Surrogate-model predictions

When Ca in place of one Ga atom beside As replacing a Ga atom in wurtzite GaN (P63mc) is calculated with estimated HSE06, the binding energy of the complex formed via As_Ga(0) + Ca_Ga(-1) → As_Ga–Ca_Ga(-1) is 0.35 eV. When P substituting for Si next to a Sb atom occupying a C site in 4H-SiC (P63mc) is calculated with ML-estimated HSE06, the binding energy, neutral complex from neutral partners is 0.73 eV.